Surrogate-model predictions

4H-silicon carbide, Al–Al complex (Al_Si–Al_C) / ML-predicted HSE06 (remark: shallow levels aren't counted) / transition level above valence band (+1/0) 0.85 eV
monoclinic hafnium oxide, vacancy–In complex (V_Hf–In_Hf) / ML-estimated HSE06 (remark: shallow levels aren't counted) / transition level above valence band (-3/-5) 2.44 eV